## YZn7Cu2 in I4/mmm
ML-r2SCAN results
characteristic Debye temperature Θ: 305 K

## RhZr4Pt in C2/m
ML-r2SCAN results
characteristic Debye temperature Θ: 303 K

## AuPd4Sb5 in P4/mmm
ML-r2SCAN results
characteristic Debye temperature Θ: 177 K

## Ga3Ru3Ge2B in P-62m
ML-r2SCAN results
characteristic Debye temperature Θ: 434 K

## PtGe4P2 in No. 10
ML-r2SCAN+rVV10 results
characteristic Debye temperature Θ: 368 K

## EuNi5Ge3 in No. 63
ML-r2SCAN results
characteristic Debye temperature Θ: 350 K

## Sc4In4CuSi4Pt7 in No. 25
ML-r2SCAN results
characteristic Debye temperature Θ: 309 K

## W5Mo4Ga in No. 123
ML-r2SCAN results
characteristic Debye temperature Θ: 393 K